Estimated by a model fitted to DFT

4H-silicon carbide in P63mc, diffusion of silicon-site iron via silicon vacancies, q=+3 by ML-HSE06 → migration barrier 5.41 eV
monoclinic HfO2 in P21/c, Re on Hf's site next to interstitial Ni by ML-predicted HSE06 → binding energy (positive if they attract) (Re_Hf(+2) + Ni_i(+2) → Re_Hf–Ni_i(+4)) -0.76 eV
alpha-alumina in R-3c, nearest-neighbor Ni_i–Y_Al pair by surrogate HSE06 → binding energy (positive if they attract) (Fermi level at the conduction band's bottom) 0.74 eV
tetragonal zirconia in P42/nmc, nickel interstitial migration, q=+2 by ML-r²SCAN → migration barrier 2.04 eV
zinc oxide, nearest-neighbor Ni_i–Mg_Zn pair by ML-predicted HSE06 (remark: shallow levels aren't counted) → transition level above valence band (+2/+1) 0.91 eV